Within ML-r2SCAN+U, Ra and Au on each other's sites in RaAuO3 [Pnma] (charge: 0) is found to have a defect formation energy E_form of a closely spaced antisite pair of 3.80 eV. Within ML-r²SCAN, the V–Zn antisite pair in V2Zn11 [I-43m] (charge: 0) is found to have a defect formation energy E_form of a closely spaced antisite pair of 1.21 eV.